Predictions of a model fitted to DFT for real and hypothetical materials (not first-principles results)

Calculations on amorphous SiO2-Al2O3-B2O3 (molar ratio 83.7:13.4:2.9) with ML-r2SCAN+rVV10 (remark: a learned potential made the glass) yield a gravimetric density of 2.30 g/cm³.
With ML-r2SCAN+rVV10, we obtain for amorphous Fe64Te19Se17 (remark: a learned potential made the glass) a gravimetric density of 6.56 g/cm³.
Calculations on amorphous Si0.81La0.14Al0.05O1.07N0.55 with ML-r2SCAN+rVV10 (remark: a learned potential made the glass) yield a gravimetric density of 3.32 g/cm³.
With ML-r2SCAN+rVV10, we obtain for amorphous Ta45Al39Zr16 oxide (remark: a learned potential made the glass) a gravimetric density of 6.07 g/cm³.
Calculations on amorphous Se57Sb23As20 with ML-r2SCAN+rVV10 (remark: a learned potential made the glass) yield a gravimetric density of 4.90 g/cm³.
With ML-DFT (r2SCAN), we obtain for amorphous Ti68Ca16La11W5 (remark: a learned potential made the glass) a gravimetric density of 4.58 g/cm³.
With ML-r2SCAN+rVV10, we obtain for amorphous Y0.87Zr0.13O0.97N0.4 (remark: a learned potential made the glass) a gravimetric density of 5.10 g/cm³.
With ML-r2SCAN+rVV10, we obtain for amorphous Ge53Sb21Te14Se12 (remark: a learned potential made the glass) a gravimetric density of 5.45 g/cm³.
Calculations on amorphous Hf0.55Si0.37Sr0.08O0.61N0.87 with ML-r2SCAN+rVV10 (remark: a learned potential made the glass) yield a gravimetric density of 7.12 g/cm³.
With ML-r2SCAN+rVV10, we obtain for amorphous Y0.37Si0.31La0.22Zr0.1O1.12N0.39 (remark: a learned potential made the glass) a gravimetric density of 4.89 g/cm³.
With ML-r2SCAN+rVV10, we obtain for amorphous Si84Co16 oxynitride with 50% N (remark: a learned potential made the glass) a gravimetric density of 3.04 g/cm³.
With ML-r2SCAN+rVV10, we obtain for amorphous La2O3-Bi2O3-ZrO2 (molar ratio 41:23:36.1) (remark: a learned potential made the glass) a gravimetric density of 6.69 g/cm³.